Surrogate-model predictions

m-HfO2, nearest-neighbor pair of interstitial Ni and a Lu atom occupying a Hf site by ML-predicted HSE06 => complex binding energy, Lu_Hf(-1) + Ni_i(+3) → Lu_Hf–Ni_i(+2) 0.94 eV